Surrogate-model predictions

[surrogate r²SCAN+rVV10] face-centered cubic Ni(100) on top of cubic Lu2Ti2O7(100) (remark: this method failed a lab check: work of separation): interface separation energy = 1.55 J/m^2
[surrogate r²SCAN+rVV10] Ta(110) on a TeO2(101) substrate (remark: this method failed a lab check: a work of adhesion's change between two substrates): work of interfacial separation per unit area = 3.65 J/m^2
[surrogate r²SCAN+rVV10] Pbam Pb3O4(100) on P42/mnm RuIn3(101): interface separation energy = 1.46 J/m^2
[surrogate r²SCAN+rVV10] Fm-3m Ag(111) on Cmce BaSiN2(010) (remark: this method failed a lab check: work of separation): interface separation energy = 0.61 J/m^2
[surrogate r²SCAN+rVV10] hexagonal Zr(10-10) on top of rhombohedral Fe2O3(10-11) (remark: this method failed a lab check: work of separation): interface separation energy = 4.05 J/m^2
[surrogate r²SCAN+rVV10] cubic FeSi(110) on top of trigonal Te(10-10): interface separation energy = 1.64 J/m^2
[surrogate r²SCAN+rVV10] I4/mmm NbGa3(101) on C2/m TaSb2(10-1): interface separation energy = 2.4 J/m^2
[surrogate r²SCAN+rVV10] α-W(100) on top of orthorhombic BaPdS2(010) (remark: this method failed a lab check: work of separation): interface separation energy = 2.3 J/m^2
[surrogate r²SCAN+rVV10] cubic PtP2(100) on top of orthorhombic CsPbBr3(010): interface separation energy = 0.6 J/m^2
[surrogate r²SCAN+rVV10] hexagonal Ru(0001) on top of matlockite-type CaHBr(001) (remark: this method failed a lab check: work of separation): interface separation energy = 0.37 J/m^2
[surrogate r²SCAN+rVV10] R-3c Fe2O3(0001) on P-3m1 CaI2(0001): interface separation energy = 0.31 J/m^2
[surrogate r²SCAN+rVV10] Pm-3m TbZn(110) on C2/c GdNbO4(010) (remark: this method failed a lab check: work of separation): interface separation energy = 1.4 J/m^2
[surrogate r²SCAN+rVV10] P4/mmm CuAu(001) on F-43m GaP(100) (remark: this method failed a lab check: work of separation): interface separation energy = 2.49 J/m^2
[surrogate r²SCAN+rVV10] tetragonal FePt(001) on top of cubic YP(100): interface separation energy = 2.54 J/m^2
[surrogate r²SCAN+rVV10] rhombohedral Pt2Te3(0001) on top of tetragonal Nb4O5(201): interface separation energy = 1.11 J/m^2
[surrogate r²SCAN+rVV10] face-centered cubic Rh(111) on top of hexagonal CdSe(11-20) (remark: this method failed a lab check: work of separation): interface separation energy = 1.66 J/m^2
[surrogate r²SCAN+rVV10] cubic ErNiSb(110) on top of cubic CuI(110): interface separation energy = 1.48 J/m^2
[surrogate r²SCAN+rVV10] Au(001) on Sc-ended ScB2(0001) (aluminium diboride structure) (remark: this method has passed no lab check, and failed one on pairs that react): work of interfacial separation per unit area = 3.88 J/m^2
[surrogate r²SCAN+rVV10] fluorite-type PtIn2(110) on top of cubic Si(110) (remark: this method failed a lab check: work of separation): interface separation energy = 2.12 J/m^2
[surrogate r²SCAN+rVV10] TiAl(101) on a MoN(0001) substrate (remark: this method has passed no lab check, and failed one on pairs that react): work of interfacial separation per unit area = 5.2 J/m^2
[surrogate r²SCAN+rVV10] trigonal SrSb2O6(10-11) on top of trigonal La2O3(0001): interface separation energy = 1.49 J/m^2
[surrogate r²SCAN+rVV10] Fm-3m Pt(111) on Pm-3m TbZn(100): interface separation energy = 5.07 J/m^2
[surrogate r²SCAN+rVV10] Ga(010) on a MoB2(01−12) substrate (remark: this method has passed no lab check, and failed one on pairs that react): work of interfacial separation per unit area = 2.7 J/m^2
[surrogate r²SCAN+rVV10] rhombohedral Bi(01-12) on top of orthorhombic SrH2(100) (remark: this method failed a lab check: work of separation): interface separation energy = 0.6 J/m^2